Surrogate-model predictions

* α-Ge, substitutional Zn dopant paired with the Cr interstitial: ML-predicted HSE06 hybrid DFT binding energy (positive if they attract) (Zn_Ge(-2) + Cr_i(+1) → Zn_Ge–Cr_i(-1)) 0.87 eV
* m-HfO2, W-for-Hf substitution paired with the Cu interstitial: estimated HSE06 hybrid DFT (remark: shallow levels aren't counted) transition level above valence band (+1/0) 4.42 eV
* β-Si3N4, B-for-Si substitution paired with a S-for-N substitution: surrogate HSE06 hybrid DFT (remark: shallow levels aren't counted) transition level above valence band (+1/0) 0.13 eV
* B4 ZnO, Al-for-Zn substitution paired with a Ti-for-Zn substitution: ML-HSE06 hybrid DFT (remark: shallow levels aren't counted) transition level above valence band (+3/+2) 1.89 eV
* zinc-blende GaAs in F-43m, Cu on Ga's site next to Ta on Ga's site: estimated HSE06 hybrid DFT binding energy (positive if they attract) (Cu_Ga(-2) + Ta_Ga(+1) → Cu_Ga–Ta_Ga(-1)) 0.66 eV
* monoclinic ZrO2 in P21/c, N on O's site next to P on O's site: surrogate HSE06 hybrid DFT binding energy (positive if they attract) (N_O(-1) + P_O(+5) → N_O–P_O(+4)) 2.98 eV
* alpha-Al2O3 in R-3c, vacancy of O next to interstitial Cu: estimated HSE06 hybrid DFT binding energy (positive if they attract) (v_O(+2) + Cu_i(+1) → v_O–Cu_i(+3)) 0.21 eV
* C in Fd-3m, no. 227, substitutional Cl dopant paired with a substitutional S dopant: surrogate HSE06 hybrid DFT (remark: shallow levels aren't counted) transition level above valence band (+1/0) 2.57 eV
* LiTaO3 in R3c, Be migration by the interstitial mechanism, rhombohedral, charge +2: ML-predicted r2SCAN meta-GGA migration barrier 1.2 eV
* 4H-SiC in P63mc, Cl on C's site next to interstitial Cr: estimated HSE06 hybrid DFT binding energy (positive if they attract) (between neutral defects) 1.58 eV
* diamond cubic Si in Fd-3m, no. 227, substitutional N dopant paired with the Li interstitial: estimated HSE06 hybrid DFT binding energy (positive if they attract) (N_Si(-1) + Li_i(+1) → N_Si–Li_i(0)) 1.23 eV
* α-SnO in P4/nmm, Be on Sn's site next to Na on Sn's site: surrogate HSE06 hybrid DFT binding energy (positive if they attract) (Be_Sn(0) + Na_Sn(-1) → Be_Sn–Na_Sn(-1)) 0.36 eV
* rutile SnO2 in P42/mnm, S on O's site next to interstitial Sn: ML-estimated HSE06 hybrid DFT (remark: shallow levels aren't counted) transition level above valence band (+4/+2) 1.96 eV
* 2H-MoS2, Hf-for-Mo substitution paired with a Re-for-Mo substitution: ML-predicted HSE06 hybrid DFT binding energy (positive if they attract) (Hf_Mo(-2) + Re_Mo(+1) → Hf_Mo–Re_Mo(-1)) 0.9 eV
* wurtzite GaN in P63mc, Se on N's site next to interstitial Ga: ML-predicted HSE06 hybrid DFT binding energy (positive if they attract) (between neutral defects) -0.15 eV
* zinc blende AlAs in F-43m, no. 216, Zn-for-Al substitution paired with the Be interstitial: ML-predicted HSE06 hybrid DFT (remark: shallow levels aren't counted) transition level above valence band (+1/-1) 1.65 eV
* garnet Y3Al5O12 in Ia-3d, no. 230, diffusion of interstitial N, +1 charge state: ML-estimated r2SCAN meta-GGA migration barrier 1.22 eV
* α-quartz SiO2 in P3_221, no. 154, Al-for-Si substitution paired with the Li interstitial: ML-predicted HSE06 hybrid DFT binding energy (positive if they attract) (Al_Si(0) + Li_i(+1) → Al_Si–Li_i(+1)) 0.27 eV
* 2H-WSe2, Mn-for-W substitution paired with a Ta-for-W substitution: estimated HSE06 hybrid DFT binding energy (positive if they attract) (Mn_W(0) + Ta_W(-1) → Mn_W–Ta_W(-1)) -0.07 eV
* w-AlN, Fe-for-Al substitution paired with the C interstitial: ML-HSE06 hybrid DFT (remark: shallow levels aren't counted) transition level above valence band (-1/-2) 4.3 eV
* bixbyite In2O3 in Ia-3, P on In's site next to interstitial Ni: ML-estimated HSE06 hybrid DFT (remark: shallow levels aren't counted) transition level above valence band (+2/+1) 2.35 eV
* hexagonal La2O3 in P-3m1, vacancy of La next to interstitial Ni: estimated HSE06 hybrid DFT (remark: shallow levels aren't counted) transition level above valence band (+1/0) 1.13 eV
* CaF2 in Fm-3m, no. 225, I-for-F substitution paired with the O interstitial: ML-estimated HSE06 hybrid DFT binding energy (positive if they attract) (I_F(0) + O_i(-2) → I_F–O_i(-2)) 0.78 eV
* ZnTe in F-43m, no. 216, Cl-for-Te substitution paired with a Si-for-Zn substitution: ML-predicted HSE06 hybrid DFT binding energy (positive if they attract) (Cl_Te(+1) + Si_Zn(+2) → Cl_Te–Si_Zn(+3)) -0.47 eV
* rutile TiO2, O monovacancy paired with the Cu interstitial: surrogate HSE06 hybrid DFT (remark: shallow levels aren't counted) transition level below conduction band (+3/+1) 0.52 eV
* zircon (ZrSiO4), Sb-for-Si substitution paired with a Se-for-O substitution: ML-estimated HSE06 hybrid DFT (remark: shallow levels aren't counted) transition level above valence band (+3/+2) 0.86 eV
* MgO in Fm-3m, no. 225, Li-for-Mg substitution paired with a Nb-for-Mg substitution: estimated HSE06 hybrid DFT (remark: shallow levels aren't counted) transition level above valence band (+1/0) 4.11 eV
* BN in F-43m, no. 216, Ga-for-N substitution paired with a Lu-for-B substitution: ML-HSE06 hybrid DFT (remark: shallow levels aren't counted) transition level above valence band (0/-1) 3.49 eV
* Sc2O3 in Ia-3, As migration by the interstitial mechanism, bixbyite, charge +3: ML-r2SCAN meta-GGA migration barrier 1.96 eV
* hcp Ti in P6_3/mmc, no. 194, vacancy-mediated La diffusion on the Ti sublattice: ML-predicted r2SCAN meta-GGA migration barrier 1 eV
* 2H-WS2 in P63/mmc, Al on W's site next to interstitial C: estimated HSE06 hybrid DFT binding energy (positive if they attract) (Fermi level at the conduction band's bottom) 1.66 eV
* ordered zinc blende SiGe in F-43m, no. 216, diffusion of interstitial Ni, +1 charge state: ML-estimated r2SCAN meta-GGA migration barrier 0.31 eV